Rough figures, taken from calculations and perturbed at random

## monoclinic hafnium dioxide (P2$_{1}$/c, no. 14), C-C pair (CO–CO)
approximate HSE06 results
remark: C_O–C_O(+4) has rearranged away from the named sites; a level of C_O–C_O may be missing
charge-state transition level (+2/+4) referenced to the VBM: 1.91 eV